Q: What does ML-r2SCAN give for a (221)-oriented surface of tetragonal Be$_{5}$Zn$_{5}$Te$_{6}$Pd$_{2}$Se$_{6}$ (space group P4$_{2}$/mmc)?
A: The IP is 5.4 eV.

Task: estimate the ML-r2SCAN+rVV10 with HSE06 band edges result for a Sc atom occupying a Sn lattice site in hexagonal SnS$_{2}$ (space group P6$_{3}$mc) (at the chemical potential limit most favorable to the defect) (remark: further charges may be stable).
Answer: defect formation enthalpy with the Fermi energy at midgap 1.0 eV

Task: estimate the ML-r2SCAN+rVV10 result for P21/c Pb2O3(100) on R-3m CuInO2(01-12) (remark: this method failed a lab check).
Answer: separation work 0.9 J m⁻²

Q: What does ML-r2SCAN+rVV10 give for tetragonal AgAuTa$_{2}$Te$_{4}$ (space group I$\bar{4}$) (temperature: 300)?
A: The lattice contribution to the thermal conductivity at 300 K (directional average, single isotope per element, r2SCAN + BTE) is 0.9 W/(m K).

Task: estimate the ML-r2SCAN+rVV10 result for Ga(010) on N-ended Ta2N(−12−11) (ε-Fe2N structure) (remark: this method failed a lab check).
Answer: ideal work of separation (W$_{sep}$) 2.4 J m⁻²

Task: estimate the ML-HSE06 result for cubic Sc$_{2}$WN$_{4}$ (space group Fd$\bar{3}$m).
Answer: optical dielectric constant 8.0

Task: estimate the ML-r2SCAN+rVV10 result for rhombohedral Ag$_{2}$Si$_{2}$Te$_{3}$ (space group R$\bar{3}$m).
Answer: formation energy per atom 0.1 eV atom⁻¹

Q: What does ML-r2SCAN give for the TiZr–a-HfO$_{2}$ interface (remark: a learned potential made the glass)?
A: The unrelaxed work of adhesion is 4.0 J m⁻².

Task: estimate the ML-r2SCAN result for Ti$_{0.43}$Hf$_{0.21}$Al$_{0.21}$Sc$_{0.15}$O$_{1.82}$ glass (remark: a learned potential made the glass).
Answer: static k value 20

Task: estimate the ML-r2SCAN+rVV10 result for C$_{32}$H$_{41}$O$_{9}$Si$_{18}$ glass (density 2.329 g/cm³) (remark: a learned potential made the glass).
Answer: modulus of elasticity 143 GPa

Task: estimate the ML-r2SCAN result for the Al$_{3}$Mg–a-Al$_{2}$O$_{3}$ interface (remark: a learned potential made the glass).
Answer: unrelaxed work of adhesion 1.6 J m⁻²

Q: What does ML-r2SCAN give for Ca in an hcp Co matrix (T = 700 K)?
A: The GB segregation free energy is -1.4 eV.

Task: estimate the ML-r2SCAN result for the largely disordered TaBi–a-ZrO$_{2}$ interface, with 4.5 interfacial O atoms per nm² (remark: a learned potential made the glass; this method failed a lab check).
Answer: EWF 4.0 eV

Task: estimate the ML-r2SCAN result for monoclinic Ba$_{2}$SiTiN$_{4}$ (space group Pc).
Answer: predicted band gap 2.5 eV

Task: estimate the ML-r2SCAN result for Ir7Ge2 (space group C2/m).
Answer: bulk modulus 292 GPa

Task: estimate the ML-r2SCAN result for Y$_{0.36}$Al$_{0.36}$Si$_{0.2}$Ti$_{0.08}$O$_{1.64}$ glass (remark: a learned potential made the glass).
Answer: formation energy per atom -3.4 eV atom⁻¹